Estimated by a model fitted to DFT

According to surrogate HSE06, As at a site normally held by O directly beside one Si atom in place of a host O atom in β-Ga2O3 (remark: shallow levels aren't counted) has a transition level for +5/+4 relative to the VBM of 1.08 eV.